Estimates, from a fitted model

For each compound: ML-estimated band gap [eV]; ML-estimated characteristic Debye temperature [K]; ML-estimated dielectric constant; ML-estimated linear thermal expansion coefficient [ppm/°C]; ML-estimated rigidity modulus [GPa]
YInCu2Te5, 0.61, 186, 16, 13.1, 18
Ba2AlSbO6, 3.82, 519, 15, 9.8, 100
Ba4AgAl5Se12, 2.85, 204, 11, 14.5, 17
Nd3TaSe2Cl0.06O4F1.94, 2.22, 312, 18, 10.9, 49
Cs2HgS2(H2O)2, 2.95, 147, 9, 23.5, 7.3
La3InCuSe7, 1.82, 221, 16, 11.2, 26
K4SiS4, 3.59, 229, 7.3, 29.2, 9
Te0.01PbO0.99, 2.19, 159, 21, 19.1, 16
Cs3DyV2O8, 3.58, 264, 12, 18.4, 24
NaLi3B4O8, 6.49, 572, 7.3, 18.8, 33
Cs2P2Se7, 2.13, 126, 8, 29.9, 5.9
Sn3Sb2Te6, 0.35, 168, 160, 19.2, 18
K2LiI3, 5.68, 142, 6.7, 44.7, 7.0
Cu2ZnSnS0.8Se3.2, 1.14, 255, 13, 9.8, 25
CuZnSbSe3, 1.15, 217, 19, 11.0, 21
CaSbBrO2, 3.59, 241, 12, 16.9, 21
Ge0.2Te0.16Hg0.84Se0.8, 0.82, 145, 29, 13.3, 14
Tb4TiS4O4, 0.97, 335, 27, 11.1, 49
WS1.94Se0.06, 2.05, 258, 11, 7.1, 42
Li5V3H2O11, 3.38, 463, 7.2, 18.6, 26
Sn2Sb2TeSe4, 0.71, 186, 100, 16.5, 19
Ba2P1.9Er0.1S5, 3.03, 226, 11, 16.4, 16
Cs2ZnGeS4, 3.55, 174, 7.5, 25.1, 10
Sn0.64Ge0.36Se, 0.93, 194, 27, 14.6, 18
Cs1.2K1.8Bi2Br9, 2.63, 123, 12, 34.5, 6.7
Sr0.7Ba0.3Ag6O4, 1.69, 193, 12, 14.3, 18
Bi0.7Sb0.3SeI, 1.35, 131, 44, 22.6, 11
Ca2Ti4O9F2, 3.27, 550, 37, 10.4, 62
Tl2S3, 1.67, 142, 24, 20.7, 10
KCa2Ta3O10, 3.91, 415, 42, 9.8, 66
Nd0.85Ho0.15Al3H12, 3.72, 508, 13, 13.9, 29
LiYSe2, 2.86, 268, 16, 17.8, 26